a-SiO2/a-HfO2 interface with Mg–In oxide interlayer (cation ratio 50:50) by ML-DFT-r2SCAN (remark: a learned potential made the glass; this method failed a lab check; the HfO2 is largely crystalline) → ΔV_th -0.264 V
a-SiO2/a-HfO2 interface with Be–In oxide interlayer (cation ratio 50:50) by ML-DFT-r2SCAN (remark: a learned potential made the glass; this method failed a lab check; the HfO2 is largely crystalline) → ΔV_th -0.038 V
a-SiO2/a-HfO2 interface with Bi–Ca oxide interlayer (cation ratio 50:50) by ML-DFT-r2SCAN (remark: a learned potential made the glass; this method failed a lab check; the HfO2 is largely crystalline) → ΔV_th -0.878 V
a-SiO2/a-HfO2 interface with C–Sc oxide interlayer (cation ratio 75:25) by ML-DFT-r2SCAN (remark: a learned potential made the glass; this method failed a lab check; the HfO2 is largely crystalline) → ΔV_th -0.460 V
a-SiO2/a-HfO2 interface with Mg–W oxide interlayer (cation ratio 50:50) by ML-DFT-r2SCAN (remark: a learned potential made the glass; this method failed a lab check; the HfO2 is largely crystalline) → ΔV_th -0.200 V
a-SiO2/a-HfO2 interface with Dy–Mo oxide interlayer (cation ratio 75:25) by ML-DFT-r2SCAN (remark: a learned potential made the glass; this method failed a lab check; the HfO2 is largely crystalline) → ΔV_th -0.290 V
a-SiO2/a-HfO2 interface with Mg–Y oxide interlayer (cation ratio 75:25) by ML-DFT-r2SCAN (remark: a learned potential made the glass; this method failed a lab check; the HfO2 is largely crystalline) → ΔV_th -0.366 V
a-SiO2/a-HfO2 interface with PmO_x interlayer (Pm dose 3.6×10¹⁴ cm⁻²) by ML-DFT-r2SCAN (remark: a learned potential made the glass; this method failed a lab check; the HfO2 is largely crystalline) → ΔV_th -0.546 V
amorphous SiO2/HfO2 with an oxide layer of 75% Y and 25% Al by ML-DFT-r2SCAN (remark: a learned potential made the glass; this method failed a lab check; the HfO2 is largely crystalline) → ΔV_th -0.288 V
a-SiO2/a-HfO2 interface with Sr–Li oxide interlayer (cation ratio 75:25) by ML-DFT-r2SCAN (remark: a learned potential made the glass; this method failed a lab check; the HfO2 is largely crystalline) → ΔV_th -1.135 V
a-SiO2/a-HfO2 interface with Yb–Nb oxide interlayer (cation ratio 75:25) by ML-DFT-r2SCAN (remark: a learned potential made the glass; this method failed a lab check; the HfO2 is largely crystalline) → ΔV_th -0.135 V
a-SiO2/a-HfO2 interface with Ac–Ho oxide interlayer (cation ratio 75:25) by ML-DFT-r2SCAN (remark: a learned potential made the glass; this method failed a lab check; the HfO2 is largely crystalline) → ΔV_th -0.538 V
a-SiO2/a-HfO2 interface with Dy–Yb oxide interlayer (cation ratio 50:50) by ML-DFT-r2SCAN (remark: a learned potential made the glass; this method failed a lab check; the HfO2 is largely crystalline) → ΔV_th -0.339 V
a-SiO2/a-HfO2 interface with Ho–Ge oxide interlayer (cation ratio 75:25) by ML-DFT-r2SCAN (remark: a learned potential made the glass; this method failed a lab check; the HfO2 is largely crystalline) → ΔV_th -0.285 V
a-SiO2/a-HfO2 interface with Ge–V oxide interlayer (cation ratio 75:25) by ML-DFT-r2SCAN (remark: a learned potential made the glass; this method failed a lab check; the HfO2 is largely crystalline) → ΔV_th -0.131 V
amorphous SiO2/HfO2 with an oxide layer of 75% W and 25% Be by ML-DFT-r2SCAN (remark: a learned potential made the glass; this method failed a lab check; the HfO2 is largely crystalline) → ΔV_th -0.082 V
a-SiO2/a-HfO2 interface with Mg–B oxide interlayer (cation ratio 75:25) by ML-DFT-r2SCAN (remark: a learned potential made the glass; this method failed a lab check; the HfO2 is largely crystalline) → ΔV_th -0.288 V
amorphous SiO2/HfO2 with an oxide layer of 50% Gd and 50% Zr, at 3.6×10¹⁴ cations/cm² by ML-DFT-r2SCAN (remark: a learned potential made the glass; this method failed a lab check; the HfO2 is largely crystalline) → ΔV_th -0.257 V
a-SiO2/a-HfO2 interface with Sc–Ta oxide interlayer (cation ratio 50:50) by ML-DFT-r2SCAN (remark: a learned potential made the glass; this method failed a lab check; the HfO2 is largely crystalline) → ΔV_th -0.094 V
a-SiO2/a-HfO2 interface with AcO_x interlayer (Ac dose 3.6×10¹⁴ cm⁻²) by ML-DFT-r2SCAN (remark: a learned potential made the glass; this method failed a lab check; the HfO2 is largely crystalline) → ΔV_th -0.599 V
stack with a mixed oxide of barium (50%) and zirconium (50%) between amorphous SiO2 and amorphous HfO2 at a coverage of 10.9×10¹⁴ cations/cm² by ML-DFT-r2SCAN (remark: a learned potential made the glass; this method failed a lab check; the HfO2 is largely crystalline) → ΔV_th -0.860 V
amorphous SiO2/HfO2 with an oxide layer of 75% Ra and 25% Sr by ML-DFT-r2SCAN (remark: a learned potential made the glass; this method failed a lab check; the HfO2 is largely crystalline) → ΔV_th -1.187 V
a-SiO2/a-HfO2 interface with In–Li oxide interlayer (cation ratio 75:25) by ML-DFT-r2SCAN (remark: a learned potential made the glass; this method failed a lab check; the HfO2 is largely crystalline) → ΔV_th -0.423 V
amorphous SiO2/HfO2 with an oxide layer of 75% Lu and 25% Nd by ML-DFT-r2SCAN (remark: a learned potential made the glass; this method failed a lab check; the HfO2 is largely crystalline) → ΔV_th -0.326 V
a-SiO2/a-HfO2 interface with Al–Ge oxide interlayer (cation ratio 50:50) by ML-DFT-r2SCAN (remark: a learned potential made the glass; this method failed a lab check; the HfO2 is largely crystalline) → ΔV_th 0.121 V
a-SiO2/a-HfO2 interface with Lu–Th oxide interlayer (cation ratio 75:25) by ML-DFT-r2SCAN (remark: a learned potential made the glass; this method failed a lab check; the HfO2 is largely crystalline) → ΔV_th -0.255 V
a-SiO2/a-HfO2 interface with Yb–Lu oxide interlayer (cation ratio 75:25) by ML-DFT-r2SCAN (remark: a learned potential made the glass; this method failed a lab check; the HfO2 is largely crystalline) → ΔV_th -0.262 V
a-SiO2/a-HfO2 interface with Al–Y oxide interlayer (cation ratio 50:50) by ML-DFT-r2SCAN (remark: a learned potential made the glass; this method failed a lab check; the HfO2 is largely crystalline) → ΔV_th -0.171 V
stack with a mixed oxide of aluminum (50%) and tantalum (50%) between amorphous SiO2 and amorphous HfO2 at a coverage of 10.9×10¹⁴ cations/cm² by ML-DFT-r2SCAN (remark: a learned potential made the glass; this method failed a lab check; the HfO2 is largely crystalline) → ΔV_th 0.065 V
a-SiO2/a-HfO2 interface with WO_x interlayer (W dose 10.9×10¹⁴ cm⁻²) by ML-DFT-r2SCAN (remark: a learned potential made the glass; this method failed a lab check; the HfO2 is largely crystalline) → ΔV_th -0.222 V
a-SiO2/a-HfO2 interface with GdO_x interlayer (Gd dose 10.9×10¹⁴ cm⁻²) by ML-DFT-r2SCAN (remark: a learned potential made the glass; this method failed a lab check; the HfO2 is largely crystalline) → ΔV_th -0.446 V
a-SiO2/a-HfO2 interface with Sr–Pr oxide interlayer (cation ratio 75:25) by ML-DFT-r2SCAN (remark: a learned potential made the glass; this method failed a lab check; the HfO2 is largely crystalline) → ΔV_th -1.053 V